# Neural-network predictions for materials that may not exist (not first-principles results)

At the ML-DFT (r2SCAN) level, AgZn on a 3C-SiC (001) substrate shows an interface energy per unit area of 1.73 J/m^2.
At the ML-DFT (r2SCAN) level, Pd13Ga2 (P-1, no. 2) shows a bare plasma frequency ω_pl of 3.72 eV.
At the ML-r²SCAN+rVV10 with HSE06 band edges level, Pm-3m TmTl(100) on P21/m HfS3(001) (remark: this method failed a lab check; 4f levels left out) shows a Schottky barrier Φ_n of -0.09 eV.
According to ML-DFT (r2SCAN), Mg3NiPd12 (P4/mmm, no. 123) has a bare plasma frequency ω_pl of 4.47 eV.